Estimates, from a fitted model

# ML-estimated shear modulus [GPa]; ML-estimated atomic volume Ω [Å³]
Ca2Yb12Mn2Si11: 44.9 22.2
Si0.2C0.8: 270 8.12
Ba2Sn7S13: 21.1 24.4
K2CSe: 7.3 29.4
Sr6K2Mn2Ru2O17: 49.0 13.54
Na1.98Li0.02NiH4Se2O10: 24.5 10.87
CdS0.04Se0.96: 15.7 27.9
TeP3Cl15: 4.66 28.7
Mg2Mn5N3: 81 11.24
CsBaF3: 16.1 23.5
TmNbO4 (#13): 68 12.01
NiPdF6: 32.0 11.83
GdNi2Al9: 62 16.69
Dy2PbBr10: 6.9 34.4
Ti2AlC0.33N0.67: 122 13.21
VAlCu2: 58 13.08
LuCu: 39.3 19.45
Ti1.9V0.1CS: 124 12.51
Zr3Ge2Rh: 84 18.14
Nb6V4Co3P2C4: 128 12.35
RbSb2F11: 10.7 15.83
YPS: 56 19.60
Ti3Al4: 74 16.30
CaNd2Ho2O7: 70 14.41